These notes report only estimates from a machine-learned model of what the named methods would give, not calculations or measurements. Some random noise has been added.

For reference, the ML-estimated r2SCAN interfacial segregation energy (energy at the preferred interface site, taking the semiconductor interior as zero) for substitutional C on the Si site in the interfacial region of NbAl3/Si(111) (remark: an idealized interface) is -0.9 eV.
Within the ML-estimated r2SCAN approximation, the dopant segregation energy for the Pt interstitial at the interface of SiGe(001) with an overlayer of Sn (remark: an idealized interface) takes the value about -1.9 eV.
ML-estimated HSE06 puts the trap binding energy (last interstitial only, all species neutral, positive if trapped) for the complex formed when the C_i defect joins a cluster of two As substituted next to a vacancy in Ge (Fd-3m) at 2.64 eV.
At the ML-estimated HSE06 level, the pairwise binding energy for the Ru interstitial adjacent to W on the Si sublattice in silicon (remark: all defects neutral) is 2.0 eV.
The ML-estimated r2SCAN data give the segregation energy (final minus initial energy as the dopant leaves the semiconductor interior for the best interface site) for Sb on Si(001) with As at a site normally held by Si at the interface (remark: an idealized interface) as -0.1 eV.
The ML-estimated r2SCAN result for the interfacial segregation energy of the Ag interstitial where amorphous PrYO3 meets Ge(001) (remark: an idealized interface; a learned potential made the glass) is -1.6 eV.
Estimated work of separation after relaxation for a layer of Au(001) on a substrate of rutile-type SnO2(100) with an amount of H equivalent to 0.45 ML sandwiched between them (remark: not checked against measurements) (ML-estimated r2SCAN): 0.1 J/m².
Entry for the Au(001)/Ni2B(112) (CuAl2 structure) stack with O at 1.10 monolayer coverage between the layers (remark: not checked against measurements): ML-estimated r2SCAN interfacial work of separation = about 0.3 J/m².
Applied to Tl(0001) on KBr(001) (rock salt structure) with S impurities at 3.1e14 cm⁻² between them (remark: not checked against measurements), ML-estimated r2SCAN gives the relaxed work of separation as about 0.1 J/m2.
For the vanadium interstitial paired with the Cu-on-Si substitution at nearest-neighbour distance in SiGe (F-43m), the neutral-pair binding energy at the ML-estimated HSE06 level of theory is about 2.2 eV.
Estimated interface segregation energy (referenced to the dopant inside the semiconductor, negative if the best interface site attracts it) for the ScAl3/SiGe(001) interface with an extra Na atom between lattice sites (remark: an idealized interface) (ML-estimated r2SCAN): -2.0 eV.
Our ML-estimated HSE06 estimate of the trapping energy (energy released when the neutral cluster binds one more neutral interstitial) for the defect in Ge made by adding F at an interstitial site to the Mg4V cluster is 4.5 eV.
The table lists the ML-estimated HSE06 trap binding energy (last interstitial only, all species neutral, positive if trapped) for interstitial vanadium attached to a vacancy decorated with one Mg on adjacent substitutional sites in Ge (Fd-3m) as about 2.50 eV.
As for germanium with an extra Zr atom between lattice sites sitting right next to an extra Hf atom between lattice sites, the binding energy (separated minus paired, all defects neutral) with ML-estimated HSE06 comes out at 1.34 eV.
